# Approximate values from a learned model for real and hypothetical materials (not first-principles results)

compound  space group  functional  remark  result
amorphous Ge0.18Te0.37Se0.45  -  ML-r2SCAN+D3  a learned potential made the glass  formation energy 0.0 eV per atom
AgY3Na3K2Br5Cl10  C2/c  ML-r2SCAN+rVV10  -  effective mass of electrons 3 m₀